Estimated by a model fitted to DFT

Task: estimate the surrogate HSE06 hybrid DFT result for Br on O's site next to Nb on Hf's site in monoclinic HfO2 (space group P21/c).
Answer: binding energy E_b (neutral defects, > 0 is attractive) 1.56 eV